Estimates, from a fitted model

compound | ML-estimated highest phonon frequency [cm⁻¹]
CuNa(SO<sub>4</sub>)<sub>2</sub> | 1300
Ba2GeO4 | 770
Bi<sub>4</sub>NiS<sub>7</sub> | 310
BaIO3F (P21/c) | 760
K<sub>3</sub>PO<sub>4</sub> | 1000
Ce<sub>2</sub>Mo<sub>4</sub>O<sub>11</sub> | 780
KFe(MoO4)2 | 950
Sr3As0.9Ge0.1N | 360
BaSmCoO<sub>4</sub> | 650
Tl<sub>2</sub>Cu<sub>3</sub>I<sub>4</sub>O<sub>20</sub> | 860
OF | 1300
Sr4SbPO | 350
K<sub>6</sub>YPt<sub>3</sub>I<sub>21</sub> | 200
V2Se5 | 360
DyGaGe | 240
Rb2As4Zn4O15 | 950